These calculated values have been blurred a little, so none is exact

At the approximate r2SCAN level, Be_i in the +2 charge state in Si3N4 (β-phase) shows a hopping barrier for long-range diffusion (along [0 0 1]) of 0.67 eV.
According to approximate HSE06, the first-neighbour pair formed by one Zn atom in place of a host In atom and Sn substituting for In in zinc-blende InP (F-43m) has a binding energy (positive if they attract) (Sn_In(+1) + Zn_In(-1) → Sn_In–Zn_In(0)) of 0.47 eV.